Estimates for ideal, clean interfaces

Within estimated r²SCAN+rVV10, the MgCu2 (110)/Y2C (10-14) interface is found to have a work of separation of 2.53 J/m².